Surrogate-model predictions

{"formula": "monoclinic HfO2", "case": "Se replacing an O atom paired with the O vacancy", "xc": "ML-predicted HSE06", "binding energy with the Fermi level at the conduction band's bottom [eV]": 0.92}
{"formula": "α-quartz SiO2", "case": "P_O substitutional defect as a nearest neighbour of an interstitial H atom", "xc": "ML-HSE06", "binding energy (positive if they attract) (P_O(+1) + H_i(+1) → P_O–H_i(+2)) [eV]": -0.43}
{"formula": "diamond-cubic Ge", "sg": "Fd-3m", "case": "Fe on Ge's site next to interstitial O", "xc": "surrogate HSE06", "energy gain upon Fe_Ge(0) + O_i(0) → Fe_Ge–O_i(0) [eV]": 0.42}
{"formula": "zinc-blende SiGe", "case": "first-neighbour pair formed by the Be_Si substitutional defect and one Sb atom in place of a host Ge atom, an ordered alloy", "xc": "ML-HSE06", "E_B (neutral) [eV]": 2.06}
{"formula": "diamond", "case": "magnesium on the carbon site next to interstitial sodium", "xc": "ML-predicted HSE06", "Fermi-level-dependent binding energy at the valence band's top [eV]": 0.82}
{"formula": "tetragonal SrTiO3", "case": "single Ag atom replacing Ti and P at a site normally held by Sr on neighbouring sites", "xc": "ML-HSE06", "energy lowering upon pairing, Ag_Ti(-1) + P_Sr(+3) → Ag_Ti–P_Sr(+2) [eV]": 0.79}
{"formula": "3C-SiC", "case": "1NN complex of an interstitial H atom with Be substituting for Si", "xc": "surrogate HSE06", "neutral complex dissociation energy [eV]": 3.87}
{"formula": "monoclinic ZrO2", "case": "nearest-neighbor pair of Mo in place of one Zr atom and substitutional C on the Zr sublattice", "xc": "estimated HSE06", "binding energy (attraction positive) for C_Zr(-2) + Mo_Zr(0) → C_Zr–Mo_Zr(-2) [eV]": 0.54}
{"formula": "HfZrO4", "sg": "Pc", "case": "Ga substituting for Hf as a nearest neighbour of the La-on-Zr substitution, an ordered alloy", "xc": "surrogate HSE06", "binding energy of the complex formed via Ga_Hf(+1) + La_Zr(+1) → Ga_Hf–La_Zr(+2) [eV]": 1.19}
{"formula": "cubic Sc2O3", "sg": "Ia-3", "case": "1NN complex of one Li atom in place of a host Sc atom with the Y_Sc substitutional defect", "xc": "ML-predicted HSE06", "charge-conserving binding energy for Li_Sc(+1) + Y_Sc(0) → Li_Sc–Y_Sc(+1) [eV]": 0.47}
{"formula": "wurtzite GaN", "case": "vacancy left by a missing N atom adjacent to the Be_i defect", "xc": "estimated HSE06", "pair binding energy (v_N(+1) + Be_i(+2) → v_N–Be_i(+3)) [eV]": -0.49}
{"formula": "zinc-blende CdTe", "sg": "F-43m", "case": "complex of Na at a Cd site and a Be atom at an interstitial site", "xc": "estimated HSE06", "binding energy (positive if they attract) (Fermi level at the valence band's top) [eV]": 0.91}
{"formula": "wurtzite ZnO", "sg": "P63mc", "case": "Na_Zn-Co_i complex", "xc": "ML-HSE06", "defect-pair binding energy for Na_Zn(-1) + Co_i(+2) → Na_Zn–Co_i(+1) [eV]": 1.36}
{"formula": "α-quartz GeO2", "sg": "P3121", "case": "nearest-neighbour pair of a single Ba atom replacing Ge and Ti substituting for Ge", "xc": "ML-predicted HSE06", "association energy for Ba_Ge(-1) + Ti_Ge(0) → Ba_Ge–Ti_Ge(-1) [eV]": 0.63}
{"formula": "theta-Al2O3", "case": "nearest-neighbour pair of the Sc-on-Al substitution and Si substituting for Al", "xc": "ML-estimated HSE06", "charge-neutral pair binding energy [eV]": 0.28}
{"formula": "β-Ga2O3", "case": "Ti substituting for Ga beside Ti at a Ga site", "xc": "ML-HSE06", "energy released by the reaction Ti_Ga(0) + Ti_Ga(+1) → Ti_Ga–Ti_Ga(+1) [eV]": 0.1}
{"formula": "cubic Y2O3", "case": "substitutional Al on the Y site with the Mo_Y substitutional defect as its nearest neighbour", "xc": "surrogate HSE06", "equilibrium binding energy at mid-gap [eV]": 0.39}
{"formula": "wurtzite BeO", "case": "1NN complex of C at a site normally held by Be with the Fe_Be substitutional defect", "xc": "ML-estimated HSE06", "binding energy associated with C_Be(0) + Fe_Be(0) → C_Be–Fe_Be(0) [eV]": 1.07}
{"formula": "c-Si", "case": "interstitial Fe paired with interstitial F at nearest-neighbour distance", "xc": "surrogate HSE06", "binding energy (positive if they attract) (Fermi level at mid-gap) [eV]": 0.53}
{"formula": "β-Si3N4", "case": "interstitial Li next to interstitial O", "xc": "ML-predicted HSE06", "complex binding energy, Li_i(+1) + O_i(-2) → Li_i–O_i(-1) [eV]": 2.19}
{"formula": "HfSiO4", "sg": "I41/amd", "case": "Mg substituting for Hf directly beside one Ni atom in place of a host Si atom", "xc": "estimated HSE06", "fixed-charge binding energy (q = -1) [eV]": 1}
{"formula": "bixbyite In2O3", "case": "first-neighbour pair formed by the Nb-on-In substitution and the B_In substitutional defect", "xc": "ML-predicted HSE06", "charge-neutral pair binding energy [eV]": 0.4}
{"formula": "zinc-blende GaAs", "sg": "F-43m", "case": "one Re atom in place of a host Ga atom next to In substituting for Ga", "xc": "surrogate HSE06", "binding energy (positive if they attract) (Fermi level at the conduction band's bottom) [eV]": 0.03}
{"formula": "cubic GaP", "case": "Hf substituting for Ga and the La-on-Ga substitution on neighbouring sites", "xc": "ML-HSE06", "binding energy (Fermi level at the conduction band's bottom) [eV]": 0.06}
{"formula": "2H-AlN", "case": "In_Al-Cl_i complex", "xc": "estimated HSE06", "binding energy (positive if they attract) (In_Al(0) + Cl_i(+1) → In_Al–Cl_i(+1)) [eV]": 0.07}
{"formula": "zinc-blende InP", "case": "nearest-neighbor pair of Ga at a P site and an As atom occupying a P site", "xc": "surrogate HSE06", "binding energy (positive if they attract) (between neutral defects) [eV]": 0.23}
{"formula": "InGaZnO4", "sg": "P2/m", "case": "Zn substituting for Ga beside substitutional I on the O sublattice, an ordered alloy", "xc": "estimated HSE06", "pair binding energy at total charge 0 [eV]": 0.83}
{"formula": "α-CaF2", "case": "Hf on Ca's site next to interstitial Ca", "xc": "ML-predicted HSE06", "stabilization energy of the pair in Hf_Ca(0) + Ca_i(+2) → Hf_Ca–Ca_i(+2) [eV]": 0.79}
{"formula": "hexagonal BN", "case": "C substituting for N next to a K atom at an interstitial site", "xc": "ML-HSE06", "reaction energy gain for C_N(0) + K_i(+1) → C_N–K_i(+1) [eV]": 0.35}
{"formula": "zinc-blende ZnS", "sg": "F-43m", "case": "nearest-neighbor pair of substitutional Si on the Zn sublattice and Na substituting for Zn", "xc": "ML-estimated HSE06", "Fermi-level-dependent binding energy at mid-gap [eV]": 1.04}
{"formula": "ZnTe", "sg": "F-43m", "case": "first-neighbour pair formed by a single H interstitial and the Sc-on-Zn substitution", "xc": "ML-HSE06", "charge-conserving binding energy for Sc_Zn(+1) + H_i(+1) → Sc_Zn–H_i(+2) [eV]": -0.13}